# Output of a DFT surrogate for possibly hypothetical materials

Calculations on BiBrH₂O₅ [#4] with ML-r2SCAN+rVV10 yield an enthalpy of formation of -0.77 eV per atom.
Calculations on radium scandium plutonium oxide (Ra₂ScPuO₆) [#225] with ML-r2SCAN+U yield a high-frequency dielectric constant ε∞ of 4.83.
Calculations on intermetallic CaCd₃ [#194] with ML-PBEsol with spin–orbit coupling yield a room-temperature resistivity of 19.4 μΩ cm.
With ML-r²SCAN, we obtain for GeSiTi [#15] a direction-averaged coefficient of linear thermal expansion (CLTE) at room temperature of 11.5 10⁻⁶/K.
With ML-HSE06, we obtain for Bi3SbSe6 [R3m] an estimated band-gap energy of 0.66 eV.
With ML-r²SCAN, we obtain for Ba at infinite dilution in body-centered cubic V a heat of solution ΔH_sol from the pure element of 5.44 eV.
With ML-r²SCAN, we obtain for Co₄₈Nb₁₁B₄₁ glass (at.%) (remark: a learned potential made the glass) a gravimetric density of 7.77 g cm⁻³.
With ML-r2SCAN+rVV10, we obtain for a bilayer of ZrNI (remark: this method failed a lab check) a reversible work of separation per unit interface area of 0.261 J m-2.
Calculations on intermetallic Rh₈CoAg₃ [#123] with ML-r²SCAN yield a plasma energy ħω_p of 5.08 eV.
Calculations on the In₀.₉₃₇₅Ga₀.₀₆₂₅As₀.₉₃₇₅Sb₀.₀₆₂₅–CdMgS (50% Cd) heterointerface (substrate: Zn₀.₃₇₅Mg₀.₆₂₅Se(001)) with ML-HSE06 with spin–orbit coupling (remark: this method failed a lab check) yield a valence band offset Ev(In₀.₉₃₇₅Ga₀.₀₆₂₅As₀.₉₃₇₅Sb₀.₀₆₂₅) − Ev(Cd₀.₅Mg₀.₅S) of 2.07 eV.
With ML-r2SCAN+rVV10, we obtain for amorphous Ge44Sb12Te44 (remark: a learned potential made the glass) a formation energy per atom of 0.09 eV per atom.
Calculations on EuGe₂KO₆ [#15] (at 300 K) with ML-r²SCAN yield a kL (no isotope scattering) of 3.04 W/m·K.
With ML-HSE06 with spin–orbit coupling, we obtain for the In₀.₂₅Al₀.₃₁₂₅Ga₀.₄₃₇₅N–AlGaN (68.75% Al) heterointerface (substrate: Al₀.₁₈₇₅Ga₀.₈₁₂₅N(101̄0)) (remark: this method failed a lab check) a conduction band offset Ec(Al₀.₆₈₇₅Ga₀.₃₁₂₅N) − Ec(In₀.₂₅Al₀.₃₁₂₅Ga₀.₄₃₇₅N) of 1.03 eV.
With ML-r2SCAN+rVV10, we obtain for the (310) facet of tantalum germanide (Ta₅Ge₃) [#140] an E_vac − EF of 4.23 eV.
With ML-HSE06 with spin–orbit coupling, we obtain for the InGaAs (50% In)–In₀.₃₇₅Al₀.₅₆₂₅Ga₀.₀₆₂₅As heterointerface (substrate: ZnSe(001)) (remark: this method failed a lab check) a conduction band offset Ec(In₀.₃₇₅Al₀.₅₆₂₅Ga₀.₀₆₂₅As) − Ec(In₀.₅Ga₀.₅As) of 0.57 eV.
With ML-r2SCAN+rVV10 with HSE06 band edges, we obtain for the hexagonal Ti(0001)/hexagonal Li₃As(0001) interface (remark: this method failed a lab check) a barrier height ΦBn of -0.31 eV.